Machine-learning estimates for real and hypothetical materials.

Ra$_3$Ga$_3$N$_5$ in C2/c, monoclinic, neutral nitrogen vacancy defect ($\mathrm{v_{N}}$), N-rich growth conditions by ML-r²SCAN -> E$_f$ 1.54 eV
CuIn$_2$Si$_2$N$_5$ in Pnma, orthorhombic, neutral nitrogen vacancy defect ($\mathrm{v_{N}}$), N-rich growth conditions by ML-r²SCAN -> E$_f$ 2.39 eV
CdGeTeSe in P2$_1$/c, monoclinic, neutral germanium vacancy defect ($\mathrm{v_{Ge}}$), Ge-rich growth conditions by ML-r²SCAN+rVV10 -> E$_f$ 1.06 eV
Ca$_2$InNbO$_6$ in Fm$\bar{3}$m, cubic, neutral calcium vacancy defect ($\mathrm{v_{Ca}}$), Ca-rich growth conditions by ML-r²SCAN -> E$_f$ 8.78 eV
Y$_5$Ag$_3$ in P6$_3$/mcm, hexagonal, neutral yttrium vacancy defect ($\mathrm{v_{Y}}$), Y-rich growth conditions by ML-r²SCAN -> E$_f$ 1.66 eV
AuNi$_4$ in Ccce, orthorhombic, neutral nickel vacancy defect ($\mathrm{v_{Ni}}$), Ni-rich growth conditions by ML-r²SCAN -> E$_f$ 0.85 eV
Sc$_3$MoN$_4$ in I4/mmm, tetragonal, neutral nitrogen vacancy defect ($\mathrm{v_{N}}$), N-rich growth conditions by ML-r²SCAN -> E$_f$ 2.59 eV
HfZrN2 in R-3m, neutral N vacancy, N-rich by ML-r²SCAN -> E$_f$ 3.62 eV
Nb$_4$Re$_2$N in Fd$\bar{3}$m, cubic, neutral nitrogen vacancy defect ($\mathrm{v_{N}}$), N-rich growth conditions by ML-r²SCAN -> E$_f$ 3.50 eV
PtIr$_4$ in Ccce, orthorhombic, neutral iridium vacancy defect ($\mathrm{v_{Ir}}$), Ir-rich growth conditions by ML-r²SCAN -> E$_f$ 1.25 eV
yttrium disilicate in C2/m, monoclinic, neutral yttrium vacancy defect ($\mathrm{v_{Y}}$), Y-rich growth conditions by ML-r²SCAN -> E$_f$ 15.69 eV
Sc5ZrN5 in C2/m, neutral N vacancy, N-rich by ML-r²SCAN -> E$_f$ 4.50 eV
CsAgHfTe$_3$ in P2$_1$/m, monoclinic, neutral silver vacancy defect ($\mathrm{v_{Ag}}$), Ag-rich growth conditions by ML-r²SCAN+rVV10 -> E$_f$ 0.38 eV
La2BiNbN6 in P21/c, neutral N vacancy, N-rich by ML-r²SCAN -> E$_f$ -0.55 eV
Er$_8$Be$_5$Ag$_3$ in I4/m, tetragonal, neutral beryllium vacancy defect ($\mathrm{v_{Be}}$), Be-rich growth conditions by ML-r²SCAN -> E$_f$ 0.85 eV
RbBaPt$_2$Sb$_2$ in P$\bar{3}$m1, trigonal, neutral platinum vacancy defect ($\mathrm{v_{Pt}}$), Pt-rich growth conditions by ML-r²SCAN -> E$_f$ 1.01 eV
Bi$_4$Cu$_{14}$O$_{23}$ in Cmmm, orthorhombic, neutral copper vacancy defect ($\mathrm{v_{Cu}}$), Cu-rich growth conditions by ML-r²SCAN -> E$_f$ 2.11 eV
LaCoCd$_2$ in Cc, monoclinic, neutral cobalt vacancy defect ($\mathrm{v_{Co}}$), Co-rich growth conditions by ML-r²SCAN -> E$_f$ 0.23 eV
Cu$_2$Ga$_2$Te$_3$S in C2, monoclinic, neutral copper vacancy defect ($\mathrm{v_{Cu}}$), Cu-rich growth conditions by ML-r²SCAN+rVV10 -> E$_f$ 0.14 eV
Rb2CaSnO4 in Pnma, neutral O vacancy, O-rich by ML-r²SCAN -> E$_f$ 3.56 eV
LaPS$_3$ in Pna2$_1$, orthorhombic, neutral lanthanum vacancy defect ($\mathrm{v_{La}}$), La-rich growth conditions by ML-r²SCAN -> E$_f$ 7.92 eV
BaTiO3 in R-3, neutral Ti vacancy, Ti-rich by ML-r²SCAN -> E$_f$ 13.45 eV
LaTi$_4$S$_8$ in R$\bar{3}$m, rhombohedral, neutral lanthanum vacancy defect ($\mathrm{v_{La}}$), La-rich growth conditions by ML-r²SCAN -> E$_f$ 5.36 eV
CrAl$_3$ in Pm$\bar{3}$m, cubic, neutral chromium vacancy defect ($\mathrm{v_{Cr}}$), Cr-rich growth conditions by ML-r²SCAN -> E$_f$ 0.69 eV
SrTeO4 in I41/a, neutral O vacancy, O-rich by ML-r²SCAN -> E$_f$ 1.56 eV
ZnV$_8$ in C2/m, monoclinic, neutral zinc vacancy defect ($\mathrm{Va_{Zn}}$), Zn-rich growth conditions by ML-r²SCAN -> E$_f$ 2.51 eV
Rb$_6$Zr$_{10}$O$_{23}$ in Amm2, orthorhombic, neutral zirconium vacancy defect ($\mathrm{v_{Zr}}$), Zr-rich growth conditions by ML-r²SCAN -> E$_f$ 14.30 eV
Co4SiC3 in P63/mmc, neutral C vacancy, C-rich by ML-r²SCAN -> E$_f$ -0.55 eV
Pt2Cu2Au in Cmmm, neutral Au vacancy, Au-rich by ML-r²SCAN -> E$_f$ 1.17 eV
K$_2$InGaSn$_4$ in P1, triclinic, neutral potassium vacancy defect ($\mathrm{v_{K}}$), K-rich growth conditions by ML-r²SCAN -> E$_f$ 1.68 eV
Ca$_3$Zr$_2$SnN$_6$ in P$\bar{1}$, triclinic, neutral nitrogen vacancy defect ($\mathrm{v_{N}}$), N-rich growth conditions by ML-r²SCAN -> E$_f$ 2.59 eV
CdSi$_2$ in Pna2$_1$, orthorhombic, neutral silicon vacancy defect ($\mathrm{v_{Si}}$), Si-rich growth conditions by ML-r²SCAN -> E$_f$ 1.47 eV